Estimates for ideal, clean interfaces

We ran estimated r2SCAN+rVV10 on a film of LuMg(100) on Cu3Sn(001) and found that its W_sep is 2.67 J/m^2.
We ran estimated r2SCAN+rVV10 on a film of Pt(110) on SrPd2(100) and found that its W_sep is 3.46 J/m^2.
When a film of ZrS(001) on hexagonal Co(10-11) is calculated with estimated r2SCAN+rVV10, the W_sep is 1.92 J/m^2.
We ran estimated r2SCAN+rVV10 on a film of VN(100) on Hf2N2S(01-11) (remark: this method failed a lab check: work of separation) and found that its W_sep is 1.23 J/m^2.
We ran estimated r2SCAN+rVV10 on a film of CuInSe2(110) on Au2O3(110) and found that its W_sep is 2.08 J/m^2.
When a film of CaO(100) on TiO2(101) [I4_1/amd] is calculated with estimated r2SCAN+rVV10, the W_sep is 1.08 J/m^2.
When a film of YRh2(111) on BeSe(110) is calculated with estimated r2SCAN+rVV10 (remark: this method failed a lab check: work of separation), the W_sep is 1.53 J/m^2.
When AgMg(110)/Li2CO3(001) (zabuyelite structure) is calculated with estimated r2SCAN+rVV10 (remark: this method failed a lab check: a work of adhesion's change between two substrates), the W_sep is 0.43 J/m^2.
When a film of NaCl(100) on CeO2(111) is calculated with estimated r2SCAN+rVV10, the W_sep is 0.29 J/m^2.
When NiAl(110)/ZnWO4(010) (wolframite structure) is calculated with estimated r2SCAN+rVV10 (remark: this method failed a lab check: a work of adhesion's change between two substrates), the W_sep is 1.05 J/m^2.
We ran estimated r2SCAN+rVV10 on Tl(0001) on MoB2(10−14) (rhombohedral MoB2 structure) (remark: this method has passed no lab check, and failed one on pairs that react) and found that its W_sep is 1.58 J/m^2.
When a film of CoF2(100) on P(010) is calculated with estimated r2SCAN+rVV10, the W_sep is 0.29 J/m^2.